Approximate values: calculated results with some random noise added.

If approximate r2SCAN is used for the Co impurity in Ir at T = 500 K, the resulting grain boundary segregation energy for the lowest-energy site is about -0.55 eV.
The energy for Si-site substitution in the second atomic layer of Si with respect to the main interfacial site for N incorporated on Ge or Si sites at the boundary between the Ge layer and the underlying Si(001) (areal density 1.69 × 10¹⁴ cm⁻²) (remark: another sort of site lies lower), according to approximate r2SCAN, is about -0.02 eV.
In the approximate r²SCAN+rVV10 with HSE06 band edges description of the WO3(001)/SnO(001) interface, the conduction band offset (WO3 relative to SnO) is 0.08 eV.
The table lists the approximate r²SCAN+rVV10 with HSE06 band edges conduction band offset (Mo0.5W0.5Te2 relative to MoTe2) for 1L-MoxW1−xTe2 (x = 0.5)/1L-MoTe2 as -0.2 eV.
If you need the interfacial segregation energy relative to bulk In0.5Ga0.5As for interfacial Bi occupying As or P lattice sites in the In0.5Ga0.5As/InP(001) heterostructure (areal density 1.43 × 10¹⁴ cm⁻²), approximate r2SCAN gives about 0.00 eV.
For a system consisting of R-3 CaSnF6(01-12) on C2/m As2Te3(100), the approximate r²SCAN+rVV10 with HSE06 band edges conduction band offset (CaSnF6 relative to As2Te3) is about 1.02 eV.
The Ec − ε(3+/2+) for a complex of a substitutional fluorine impurity at the oxygen site and a substitutional nitrogen impurity at the oxygen site in rhombohedral perovskite LaAlO3 (remark: the host may rearrange around F_O–N_O(+3); the host may rearrange around F_O–N_O(+2)), according to approximate HSE06, is 4.4 eV.
For the electron SBH shift of B for Si in plane 3 (site 2, with 4 Si as neighbours) at a contact of amorphous Ni0.50Si0.50 on Si, sample 3, approximate HSE06 + SOC yields 0.43 eV.
For a film of Co2AlSi2(01-11) on Bi2OS2(001) (remark: this method failed a lab check: work of separation), the approximate r²SCAN+rVV10 ideal work of separation is 0.48 J m⁻².
In approximate r2SCAN, the interfacial segregation energy (Ge bulk reference) associated with substitutional Te on Ge or Si sites at the Ge/Si0.25Ge0.75(001) interface (areal density 1.59 × 10¹⁴ cm⁻²) (remark: the alloy is an ordered stand-in) is about 0.02 eV.
The approximate r²SCAN (Ansatz, unrelaxed, k points: 4) data give the electron SBH shift for the Al_Ge substitutional defect with 3 Ti, 1 Ge and 2 Si neighbours in the a-Ti0.33(Si,Ge)0.67 contact layer on Si0.5Ge0.5 (site 6 of sample 3) as 0.09 eV.
With exchange and correlation described by approximate r2SCAN, the upper bound on the 3D migration barrier for titanium-vacancy-assisted migration of titanium-site vanadium in C54 TiSi2 is 4.4 eV.
Here the conduction band offset (Al0.875Ga0.125N relative to In0.0625Al0.5625Ga0.375N) for In0.0625Al0.5625Ga0.375N/Al0.875Ga0.125N on GaN(0001) is given by approximate HSE06 + SOC as about 0.7 eV.
Evaluating the grain boundary segregation energy for the lowest-energy site for the Ru impurity in Pt at T = 750 K with approximate r2SCAN gives about 0.04 eV.
As for the Si0.5Ge0.5/Si(110) heterojunction with Sb on an interfacial Ge or Si site (areal density 1.19 × 10¹⁴ cm⁻²) (remark: the alloy is an ordered stand-in), the energy for Si-site substitution in the second atomic layer of Si with respect to the main interfacial site with approximate r2SCAN comes out at about -0.03 eV.
Modelling VPt/F-terminated diamond(001) (remark: this method failed its lab check) with approximate r²SCAN with HSE06 band edges, one finds that the n-type SBH is about 2.05 eV.
